Predictions of a model fitted to DFT for known or invented materials (not first-principles results).

- BeCuLi3S3 (space group Cm): ML-r²SCAN and HSE06 refractive index 2.16
- GaAs1−xSbx (x = 0.5)/InAs1−xPx (x = 0.75) heterostructure grown on InP(001): ML-HSE06 + SOC predicted second layer's gap 1.09 eV
- AuPd12V3 (space group Imma): ML-r2SCAN meta-GGA largest spin moment within a sphere 1.70 μB
- barium tetragermanate-type BaSi4O9 (space group P321), O-site B (B(O)), in the growth that favours it most: ML-r²SCAN with HSE06 band edges (remark: further charges may be stable) formation energy with Fermi level at valence band top (charge +2) -1.60 eV